Estimated by a model fitted to DFT

compound & functional & remark & work of separation [J/m²] \\
\hline
film of P6$_3$/mmc Re(0001) on P6$_3$mc MgTe(10-10) & ML-estimated r2SCAN+rVV10 & this method failed a lab check: work of separation & 1.35 \\
film of Cmc2$_1$ Si$_2$N$_2$O(110) on Pm-3m Ca$_3$BiN(110) & ML-estimated r2SCAN+rVV10 & - & 1.55 \\
P63/mcm Zr5Al3C(0001) on Fm-3m Pd(110) & ML-estimated r2SCAN+rVV10 & - & 4.9 \\
film of Pnma Fe$_3$C(010) on P-3m1 SrMg$_2$As$_2$(10-11) & ML-estimated r2SCAN+rVV10 & this method failed a lab check: work of separation & 1.3 \\
film of Pnma IrSi(011) on I4$_1$/a BaAu$_2$O$_4$(101) & ML-estimated r2SCAN+rVV10 & this method failed a lab check: work of separation & 2.21 \\
Ru(0001) on RuB2(210) (ruthenium diboride structure) & ML-estimated r2SCAN+rVV10 & this method has passed no lab check, and failed one on pairs that react & 4.26 \\
film of P6$_3$/mmc Ti(0001) on Cmcm Ca$_3$VN$_3$(001) & ML-estimated r2SCAN+rVV10 & this method failed a lab check: work of separation & 2.6 \\
film of Fd-3m LaRu$_2$(111) on P6$_3$mc CdBr$_2$(0001) & ML-estimated r2SCAN+rVV10 & this method failed a lab check: work of separation & 0.83 \\
film of F-43m BAs(110) on Im-3 IrSb$_3$(110) & ML-estimated r2SCAN+rVV10 & - & 1.59 \\
film of Pn-3m Ag$_2$O(100) on Fm-3m HgF$_2$(111) & ML-estimated r2SCAN+rVV10 & - & 1.09 \\
film of I4$_1$/amd Sn(110) on P4/mmm TiAl(110) & ML-estimated r2SCAN+rVV10 & - & 2.03 \\
film of P-3m1 SiTe$_2$(10-10) on P-3m1 Ag$_2$BaS$_2$(0001) & ML-estimated r2SCAN+rVV10 & this method failed a lab check: work of separation & 0.43 \\